Within ML-DFT-r2SCAN, crystalline W3Nb on amorphous Al2O3 (remark: a learned potential made the glass; this method failed a lab check) is found to have an effective work function (EWF) of 4.2 eV.